- PdFrIO<sub>6</sub> in P312: ML-DFT-r2SCAN electron effective mass in the ab plane 2.2 m0
- Sn<sub>2</sub>CaSrO<sub>6</sub> in R-3: ML-r2SCAN shifted to the HSE06 gap ideal solar conversion efficiency of a 0.5 micron thick PV cell without phonon-assisted absorption 0 %